Machine-learning estimates, not calculations

Formula; Theory; Remark; Work of separation [J/m2]
La-terminated X1 oxyorthosilicate-type La₂SiO₅(010) covered by Pb(111); estimated r²SCAN+rVV10; this method failed a lab check: a work of adhesion's change between two substrates; 0.59
α-Pt₂Si(101)/C15 YNi₂(100) junction; estimated r²SCAN+rVV10; -; 3.24